Surrogate-model predictions

Crystal, Space group, Case, Functional, Remark, Result
bulk 2H-WS2, -, "interstitial lithium diffusion, +1 charge state", estimated HSE06, -, migration barrier 0.56 eV
4H-SiC, -, boron-tin pair (B_{C}–Sn_{Si}), estimated HSE06, shallow levels aren't counted, (0/-1) thermodynamic transition level below the conduction band edge 2.21 eV
monoclinic HfO2, -, sodium-chromium pair (Na_{Hf}–Cr_{i}), ML-predicted HSE06, shallow levels aren't counted, (+1/0) thermodynamic transition level above the valence band edge 1.63 eV
wurtzite AlN, #186, carbon-tungsten pair (C_{N}–W_{Al}), estimated HSE06, -, E_bind (positive if bound) for neutral pair from neutral constituents 3.7 eV